- Mn2Ni4GeAl (P4/mmm): ML-r2SCAN lowest-energy plasmon 17.1 eV